Estimated by a model fitted to DFT

InGaZnO4 (space group P2/m), tellurium atom occupying an oxygen lattice site next to an interstitial fluorine atom (Te_O–F_i), compositionally ordered alloy
functional: ML-predicted DFT-HSE06
binding energy of the complex for neutral defects (positive = bound): 1.43 eV